Yes — the room-temperature ML-estimated Knoop hardness of Zr4V3 [Immm, orthorhombic] is 3.3 GPa.